Machine-learning estimates, not calculations

## chalcopyrite-type CuPN₂(101)/tetragonal Ba₂PbO₄(001) interface
ML-estimated r2SCAN+rVV10 results
work of separation: 1.75 J m⁻²

## hexagonal MoC(112̄0)/cubic LuPd(100) interface
ML-estimated r2SCAN+rVV10 results
work of separation: 3.6 J m⁻²

## Mn5Si3-type Y₅Si₃(101̄0)/SnSe(010) (Cmcm) interface
ML-estimated r2SCAN+rVV10 results
remark: this method failed a lab check: work of separation
work of separation: 1.81 J m⁻²

## cubic GeTe(100)/tetragonal BaS₃(001) interface
ML-estimated r2SCAN+rVV10 results
work of separation: 0.31 J m⁻²

## tetragonal Mo₅Ge₃(101)/trigonal ZrS₂(0001) interface
ML-estimated r2SCAN+rVV10 results
remark: this method failed a lab check: work of separation
work of separation: 1.37 J m⁻²

## hexagonal ZrNi₃(101̄0)/antifluorite Na₂Te(110) interface
ML-estimated r2SCAN+rVV10 results
remark: this method failed a lab check: work of separation
work of separation: 1.23 J m⁻²

## tetragonal K₂UO₄(001)/trigonal Hf₂N₂S(0001) interface
ML-estimated r2SCAN+rVV10 results
work of separation: 0.39 J m⁻²

## body-centered cubic W(110)/orthorhombic GdAlO₃(001) interface
ML-estimated r2SCAN+rVV10 results
remark: this method failed a lab check: work of separation
work of separation: 2.3 J m⁻²

## hexagonal YSi₂(101̄1)/hexagonal YSF(0001) interface
ML-estimated r2SCAN+rVV10 results
remark: this method failed a lab check: work of separation
work of separation: 0.7 J m⁻²

## Fd-3m LaNi2(100) on Immm LiC(011)
ML-estimated r2SCAN+rVV10 results
remark: this method failed a lab check: work of separation
work of separation: 1.62 J m⁻²

## Ce(111) on B2O3(01−11) (trigonal boria structure)
ML-estimated r2SCAN+rVV10 results
remark: this method failed a lab check: a work of adhesion's change between two substrates
work of separation: 0.97 J m⁻²

## cubic InAs(100)/cubic InP(100) interface
ML-estimated r2SCAN+rVV10 results
work of separation: 3.24 J m⁻²

## CsCl-type HoRh(111)/cubic MgAu(111) interface
ML-estimated r2SCAN+rVV10 results
work of separation: 3.18 J m⁻²

## cubic LaB₆(111)/orthorhombic BaI₂(001) interface
ML-estimated r2SCAN+rVV10 results
remark: this method failed a lab check: work of separation
work of separation: 0.5 J m⁻²

## hexagonal ZrNi₃(0001)/cubic YPd₃(111) interface
ML-estimated r2SCAN+rVV10 results
work of separation: 3.32 J m⁻²

## cubic V₃Si(111)/full-Heusler Co₂FeAl(111) interface
ML-estimated r2SCAN+rVV10 results
work of separation: 5.43 J m⁻²

## cubic TiPtGe(100)/matlockite-type BaHCl(101) interface
ML-estimated r2SCAN+rVV10 results
work of separation: 1.35 J m⁻²

## P63mc GaN(10-10) on P4/nbm BaAl2Te4(100)
ML-estimated r2SCAN+rVV10 results
work of separation: 0.38 J m⁻²

## fcc Cu(100)/tetragonal Zr₅Te₄(110) interface
ML-estimated r2SCAN+rVV10 results
work of separation: 1.67 J m⁻²

## α-Li₃N(101̄0)/rhombohedral Ga₂O₃(101̄1) interface
ML-estimated r2SCAN+rVV10 results
work of separation: 2.07 J m⁻²

## monoclinic Pd₇Se₂(001)/Cu3Au-type VIr₃(100) interface
ML-estimated r2SCAN+rVV10 results
work of separation: 4.24 J m⁻²

## C49 HfGe₂(010)/hexagonal CrSi₂(101̄0) interface
ML-estimated r2SCAN+rVV10 results
remark: this method failed a lab check: work of separation
work of separation: 3.33 J m⁻²

## Fm-3m DyH2(111) on Fm-3m NiSi2(111)
ML-estimated r2SCAN+rVV10 results
work of separation: 2.59 J m⁻²

## Cmcm TaB(010) on Fm-3m LiH(100)
ML-estimated r2SCAN+rVV10 results
remark: this method failed a lab check: work of separation
work of separation: 1.83 J m⁻²

## C2/m BaBiO3(10-1) on Fd-3m C(110)
ML-estimated r2SCAN+rVV10 results
work of separation: 2.26 J m⁻²

## ilmenite-type CaSnO₃(011̄2)/rhombohedral B₆As(011̄2) interface
ML-estimated r2SCAN+rVV10 results
work of separation: 3.03 J m⁻²

## TiAl(101) on ZrN(001) (rock salt structure)
ML-estimated r2SCAN+rVV10 results
remark: this method has passed no lab check, and failed one on pairs that react
work of separation: 2.29 J m⁻²

## tetragonal TaO₂(110)/cubic SrF₂(110) interface
ML-estimated r2SCAN+rVV10 results
remark: this method failed a lab check: work of separation
work of separation: 1.06 J m⁻²

## P-3m1 Ni2In3(01-11) on Pm-3m YZn(111)
ML-estimated r2SCAN+rVV10 results
work of separation: 2.4 J m⁻²

## body-centered cubic Ta(110)/CsCl-type TiRe(111) interface
ML-estimated r2SCAN+rVV10 results
work of separation: 5.17 J m⁻²

## hexagonal AlB₂(0001)/cubic AuZn(111) interface
ML-estimated r2SCAN+rVV10 results
work of separation: 2.3 J m⁻²

## hexagonal Ti₂InN(0001)/monoclinic Cu₂SiS₃(010) interface
ML-estimated r2SCAN+rVV10 results
remark: this method failed a lab check: work of separation
work of separation: 3.5 J m⁻²